Estimated by a model fitted to DFT

{"compound": "zinc-blende SiGe", "space_group": "F-43m", "system": "N on Si's site next to Pt on Si's site, an ordered alloy", "method": "ML-estimated HSE06", "remark": "shallow levels aren't counted", "thermodynamic 0/-1 level above the valence band [eV]": 0.52}
{"compound": "HfZrO4", "space_group": "Pc", "system": "first-neighbour pair formed by one N atom in an interstitial position and one Cu atom in place of a host Hf atom, an ordered alloy", "method": "surrogate HSE06", "remark": "shallow levels aren't counted", "location of ε(0/-1) above the valence band edge [eV]": 2.52}
{"compound": "baddeleyite-type HfO2", "system": "substitutional Se on the O site with Fe at a site normally held by Hf as its nearest neighbour", "method": "ML-estimated HSE06", "remark": "shallow levels aren't counted", "transition level above valence band (-1/-2) [eV]": 3.4}
{"compound": "α-Al2O3", "space_group": "R-3c", "system": "S substituting for O beside Ga in place of one Al atom", "method": "estimated HSE06", "remark": "shallow levels aren't counted", "ε(+4/+2) referenced to the valence band edge [eV]": 0.61}
{"compound": "zinc-blende InP", "system": "interstitial Co atom adjacent to one Ta atom in place of a host In atom", "method": "estimated HSE06", "remark": "shallow levels aren't counted", "+3/+2 level relative to the VBM [eV]": 0.51}
{"compound": "zinc-blende GaAs", "system": "single Fe atom replacing Ga and Cu at an interstitial site on neighbouring sites", "method": "ML-HSE06", "remark": "shallow levels aren't counted", "thermodynamic charge transition level (+1/0) from the valence band [eV]": 0.15}
{"compound": "sinoite (Si₂N₂O)", "system": "interstitial vanadium complexed with interstitial H", "method": "ML-HSE06", "remark": "shallow levels aren't counted", "transition level above valence band (-1/-2) [eV]": 6.29}
{"compound": "silicon", "system": "Cu_i defect immediately neighbouring one O atom in an interstitial position", "method": "ML-predicted HSE06", "remark": "shallow levels aren't counted", "+1/0 level, VBM-referenced [eV]": 1.07}
{"compound": "zinc-blende ZnS", "system": "In-on-Zn substitution in the first coordination shell of Ge at a site normally held by Zn", "method": "estimated HSE06", "remark": "shallow levels aren't counted", "+3/+1 charge-state transition energy above the VBM [eV]": 1.28}
{"compound": "bixbyite In2O3", "system": "substitutional hafnium on the indium sublattice beside silver in place of one indium atom", "method": "ML-estimated HSE06", "remark": "shallow levels aren't counted", "+1/0 ionization level above the VBM [eV]": 0.78}
{"compound": "crystalline InGaZnO4, with Ga and Zn ordered in rows", "system": "H interstitial directly beside a single Nb atom replacing Zn", "method": "ML-predicted HSE06", "remark": "shallow levels aren't counted", "+3/+2 ionization level above the VBM [eV]": 2.29}
{"compound": "β-Si3N4", "system": "germanium in place of one silicon atom paired with an extra, interstitial iron atom", "method": "ML-HSE06", "remark": "shallow levels aren't counted", "position of the -1/-2 level above the VBM [eV]": 4.74}
{"compound": "wurtzite GaN", "system": "C_N-F_N pair", "method": "surrogate HSE06", "remark": "shallow levels aren't counted", "+1/-1 thermodynamic level (from VBM) [eV]": 3.03}
{"compound": "B4 ZnO", "system": "1NN complex of Re substituting for Zn with P occupying one Zn site", "method": "estimated HSE06", "remark": "shallow levels aren't counted", "+3/+2 level relative to the VBM [eV]": 1.42}
{"compound": "zircon, ZrSiO4", "system": "single W atom replacing Si and In substituting for Zr on neighbouring sites", "method": "ML-HSE06", "remark": "shallow levels aren't counted", "thermodynamic +1/0 level above the valence band [eV]": 3.76}
{"compound": "h-BN", "space_group": "P63/mmc", "system": "Mn interstitial beside a Cr interstitial", "method": "ML-estimated HSE06", "remark": "shallow levels aren't counted", "+3/+2 level, VBM-referenced [eV]": 1.17}
{"compound": "cubic ZnSe", "system": "Zr at a site normally held by Zn adjacent to one Be atom in an interstitial position", "method": "ML-predicted HSE06", "remark": "shallow levels aren't counted", "+2/+1 thermodynamic level (from VBM) [eV]": 2.08}
{"compound": "rutile TiO2", "space_group": "P42/mnm", "system": "B at a site normally held by Ti directly beside Mg at a site normally held by Ti", "method": "ML-predicted HSE06", "remark": "shallow levels aren't counted", "0/-1 charge-state transition energy above the VBM [eV]": 0.6}
{"compound": "cubic Y2O3", "space_group": "Ia-3", "system": "Si on O's site next to interstitial C", "method": "ML-predicted HSE06", "remark": "shallow levels aren't counted", "+8/+6 level relative to the VBM [eV]": 1.01}
{"compound": "monoclinic ZrO2", "space_group": "P21/c", "system": "1NN complex of C at a site normally held by O with substitutional Be on the Zr site", "method": "ML-estimated HSE06", "remark": "shallow levels aren't counted", "transition level above valence band (+4/+2) [eV]": 2.54}
{"compound": "alpha-quartz GeO2", "system": "K substituting for Ge next to a V_O vacancy", "method": "ML-estimated HSE06", "remark": "shallow levels aren't counted", "ε(-2/-3) above the valence band maximum [eV]": 4.72}
{"compound": "rutile SnO2", "system": "substitutional Be on the Sn sublattice next to a Ta atom occupying a Sn site", "method": "estimated HSE06", "remark": "shallow levels aren't counted", "ε(0/-1) − E_V [eV]": 1.02}
{"compound": "c-BAs", "system": "F_i-N_i pair", "method": "ML-HSE06", "remark": "shallow levels aren't counted", "transition level above valence band (+1/0) [eV]": 0.12}
{"compound": "cuprite (Cu2O)", "system": "sodium atom occupying a copper site beside a carbon atom occupying a copper site", "method": "estimated HSE06", "remark": "shallow levels aren't counted", "ε(0/-1) referenced to the valence band edge [eV]": 1.72}
{"compound": "β-Ga2O3", "system": "complex of a Mg_Ga substitution and a Cl_i interstitial", "method": "ML-predicted HSE06", "remark": "shallow levels aren't counted", "transition level above valence band (0/-1) [eV]": 3.25}
{"compound": "diamond", "system": "S_C-Na_i complex", "method": "ML-predicted HSE06", "remark": "shallow levels aren't counted", "ε(+1/0) − E_V [eV]": 3.59}
{"compound": "α-CaF2", "system": "1NN complex of substitutional C on the F site with the C-on-Ca substitution", "method": "ML-predicted HSE06", "remark": "shallow levels aren't counted", "E(-1/-2) − E_VBM [eV]": 6.67}
{"compound": "2H-MoS2", "space_group": "P63/mmc", "system": "Mg_Mo-Ta_Mo complex", "method": "ML-estimated HSE06", "remark": "shallow levels aren't counted", "ε(-3/-4) − E_V [eV]": 1.38}
{"compound": "zinc-blende ZnTe", "system": "single C atom replacing Te next to the Zn monovacancy", "method": "ML-HSE06", "remark": "shallow levels aren't counted", "thermodynamic -1/-2 level above the valence band [eV]": 0.73}
{"compound": "hafnon (HfSiO4)", "system": "K at a Si site next to a N_O substitution", "method": "estimated HSE06", "remark": "shallow levels aren't counted", "ε(+2/0) above the valence band maximum [eV]": 2.06}
{"compound": "hexagonal La2O3", "space_group": "P-3m1", "system": "first-neighbour pair formed by substitutional Ca on the La site and Re substituting for La", "method": "surrogate HSE06", "remark": "shallow levels aren't counted", "ε(-1/-2) above the valence band maximum [eV]": 4.57}
{"compound": "zinc-blende CdTe", "space_group": "F-43m", "system": "F replacing a Te atom next to F on the Te site", "method": "estimated HSE06", "remark": "shallow levels aren't counted", "energy of the +2/0 transition above the valence band top [eV]": 1.15}